A fitted model's guesses for known or invented materials (not first-principles results)

Calculations on interstitial Zn in ZnAl2O4 (Fd-3m) (in the growth that favours it most) with ML-r²SCAN with HSE06 band edges (remark: further charges may be stable) yield a formation energy with Fermi level in mid gap of 3.6 eV.
Calculations on Hᵢ in monoclinic O₄Rb₂Rh (C2/m) (under the most favorable growth conditions for the defect) with ML-r²SCAN with HSE06 band edges (remark: further charges may be stable) yield a formation energy with Fermi level in mid gap of 0.3 eV.
With an ML model of the study of a defect (r²SCAN, against HSE06's band edges), we obtain for Ag_Mg in monoclinic MgO₆PdSm₂ (P2₁/c) (remark: further charges may be stable) a defect's formation energy in mid-gap, under the growth that favours it of 1.9 eV.
With an ML model of the study of a defect (r²SCAN, against HSE06's band edges), we obtain for Ruᵢ in orthorhombic GaO₆Tm₃ (Cmc2₁) (remark: further charges may be stable) a defect's formation energy in mid-gap, under the growth that favours it of 5.2 eV.
With ML-r²SCAN+rVV10 with HSE06 band edges, we obtain for Zn_Sc in orthorhombic AsS₃Sc (Pnma) (under the most favorable growth conditions for the defect) (remark: further charges may be stable) a formation energy with Fermi level in mid gap of 0.9 eV.
With ML-r²SCAN with HSE06 band edges, we obtain for Zn vacancy in Pb7ZnZr8O24 (P1) (in the growth that favours it most) (remark: further charges may be stable) a formation energy with Fermi level in mid gap of 0.1 eV.
Calculations on Hᵢ in tetragonal O₈SiZr₃ (I4̄2m) (under the most favorable growth conditions for the defect) with ML-r²SCAN with HSE06 band edges (remark: further charges may be stable) yield a formation energy with Fermi level in mid gap of 1.1 eV.
With ML-r²SCAN+rVV10 with HSE06 band edges, we obtain for Sb_Te in tetragonal barium ditelluride (BaTe₂) (I4/mcm) (under the most favorable growth conditions for the defect) (remark: further charges may be stable) a formation energy with Fermi level in mid gap of 1.3 eV.
With ML-r²SCAN+rVV10 with HSE06 band edges, we obtain for Rb_Cl in cubic rubidium lead trichloride (RbPbCl₃) (Pm3̄m) (under the most favorable growth conditions for the defect) (remark: further charges may be stable) a formation energy with Fermi level in mid gap of 1.5 eV.
Calculations on Sn_Au in hexagonal AuLa₃Se₇Si (P6₃) (under the most favorable growth conditions for the defect) with ML-r²SCAN+rVV10 with HSE06 band edges (remark: further charges may be stable) yield a formation energy with Fermi level in mid gap of 0.8 eV.
Calculations on Fe on Hf's site in Hf3ZrO8 (P1) (in the growth that favours it most) with ML-r²SCAN with HSE06 band edges (remark: further charges may be stable) yield a formation energy with Fermi level in mid gap of 0.5 eV.
Calculations on Li_Be in trigonal beryllium silicon nitride (BeSiN₂) (P3m1) with an ML model of the study of a defect (r²SCAN, against HSE06's band edges, with one trapped carrier's self-interaction removed) (remark: further charges may be stable) yield a defect's formation energy in mid-gap, under the growth that favours it of -0.2 eV.
With an ML model of the study of a defect (r²SCAN+rVV10, against HSE06's band edges), we obtain for Hᵢ in zinc-blende aluminum antimonide (remark: further charges may be stable) a defect's formation energy in mid-gap, under the growth that favours it of 1.6 eV.
Calculations on Li_Sn in monoclinic Ca₆Ge₂O₂₇Sc₆Sn₃ (Cc) (under the most favorable growth conditions for the defect) with ML-r²SCAN with HSE06 band edges (remark: further charges may be stable) yield a formation energy with Fermi level in mid gap of 1.7 eV.
Calculations on Nd_Ca in cubic Ca₃OSn (Pm3̄m) (under the most favorable growth conditions for the defect) with ML-r²SCAN+rVV10 with HSE06 band edges (remark: further charges may be stable) yield a formation energy with Fermi level in mid gap of 0.2 eV.
Calculations on Sbᵢ in orthorhombic O₅SbV (P2₁2₁2₁) (under the most favorable growth conditions for the defect) with ML-r²SCAN with HSE06 band edges (remark: further charges may be stable) yield a formation energy with Fermi level in mid gap of 0.1 eV.